Properties predicted by machine learning for materials that may not exist (not calculations).

Compound; Symmetry; System; Theory; Remark; (0/−1) thermodynamic transition level above the valence band edge [eV]
BeCN2; I-42d; Cu on Be's site; ML-r²SCAN with HSE06 band edges; further charges may be stable; 2.4
RbTaF6; #148; hafnium-for-tantalum substitution; ML-r²SCAN with HSE06 band edges; further charges may be stable; 3.5
BaMo4O8(PO4)2; #121; potassium-for-barium substitution; ML-HSE06 hybrid DFT; further charges may be stable; 1.1
K2Zr(BO3)2; #166; native oxygen interstitial; ML-r²SCAN+rVV10 with HSE06 band edges; further charges may be stable; 2.2
MgHf(BO3)2; #148; boron monovacancy; ML-r²SCAN with HSE06 band edges; further charges may be stable; 2.7
Li3AsO4; #217; native arsenic interstitial; ML-HSE06 hybrid DFT; further charges may be stable; 4.6
SiAsTe3; #148; oxygen-for-tellurium substitution; ML-r²SCAN+rVV10 with HSE06 band edges; further charges may be stable; 0.7
Ge3O4; P42/mbc; N on O's site; ML-HSE06 hybrid DFT; further charges may be stable; 0.7
BiCuPdSe3; P212121; V on Cu's site; ML-r²SCAN with HSE06 band edges; further charges may be stable; 0.9
CaZn2Se3; Cc; Zn vacancy; ML-DD-RSH-CAM; further charges may be stable; 1.3
Mg2InSbN4; Pmn21; Li on Mg's site; ML-DD-RSH-CAM; further charges may be stable; 1.3
SrCaSc2O5; P21/m; N on O's site; ML-r²SCAN with HSE06 band edges; further charges may be stable; 1.7
Mg2OSe; Cm; O vacancy; ML-HSE06 hybrid DFT; further charges may be stable; 3.7
Sb3AsSe6; R3; As vacancy; ML-HSE06 hybrid DFT; further charges may be stable; 0.1
Sr2Ti3O8; #12; aluminum-for-titanium substitution; ML-HSE06 hybrid DFT; further charges may be stable; 1.0
baghdadite (Ca3ZrSi2O9); -; lithium-for-calcium substitution; ML-r²SCAN with HSE06 band edges; further charges may be stable; 1.5
ordered Sc0.25Al0.75N; #8; native nitrogen interstitial; ML-HSE06 hybrid DFT; further charges may be stable; 2.6
Sc6TeO12; #148; carbon-for-oxygen substitution; ML-HSE06 hybrid DFT; further charges may be stable; 3.5
Bi2(SeO3)3; #14; nitrogen-for-bismuth substitution; ML-r²SCAN with HSE06 band edges; further charges may be stable; 2.0
CsCu3S2; #12; sulfur antisite on the copper site; ML-HSE06 hybrid DFT; further charges may be stable; 0.4
Cs6Te2S; I4/mmm; Cr on Te's site; ML-HSE06 hybrid DFT; further charges may be stable; 2.4
YGa7N8; #8; native nitrogen interstitial; ML-r²SCAN with HSE06 band edges; further charges may be stable; 2.3
corundum-type Tl2O3; -; lead-for-thallium substitution; ML-HSE06 hybrid DFT; further charges may be stable; 1.1
Al4B6O15; R3; Mg on Al's site; ML-r²SCAN with HSE06 band edges; further charges may be stable; 1.9
Ca3(VO4)2; #166; sulfur-for-calcium substitution; ML-DD-RSH-CAM; further charges may be stable; 4.8
La2MgPtO6; P21/c; Mn on La's site; ML-r²SCAN with HSE06 band edges; further charges may be stable; 1.8
InGaP2; P-4m2; interstitial P; ML-HSE06 hybrid DFT; further charges may be stable; 1.2
K4Ag2Ge2O7; #14; potassium monovacancy; ML-r²SCAN with HSE06 band edges; further charges may be stable; 1.0
ZnBeTe2; I-42d; Sb on Te's site; ML-r²SCAN with HSE06 band edges; further charges may be stable; 0.5
Y3TeNS2; #12; nitrogen antisite on the sulfur site; ML-HSE06 hybrid DFT; further charges may be stable; 0.1
ZnSb2S4; #160; zinc antisite on the antimony site; ML-HSE06 hybrid DFT; further charges may be stable; 0.0
AgCd2BS4; #121; cadmium antisite on the boron site; ML-r²SCAN with HSE06 band edges; further charges may be stable; 0.5